1. RbYSe2 (R-3m), (01-15) surface, from the bulk band edges: ML-HSE06 IP 4.89 eV